Machine-learning estimates, not calculations

crystal  method  remark  ideal work of separation [J/m²]
titanium monosilicide (110) (Pnma)/V$_{8}$N(110) (P4$_{2}$/mnm)  surrogate r²SCAN+rVV10  -  4.32
CaNb$_{2}$O$_{4}$(010) (Pbcm)/HZO(10$\bar{2}$) (P2$_{1}$) [ferroelectric hafnia (210)]  surrogate r²SCAN+rVV10  -  1.76
CuPd(110) on top of 4H-type silicon carbide (11$\bar{2}$0)  surrogate r²SCAN+rVV10  this method failed its lab check  3.08
nickel(001) on top of Zr-terminated zirconium diboride (0001)  surrogate r²SCAN+rVV10  this method has passed no lab check, and failed one on pairs that react  5.08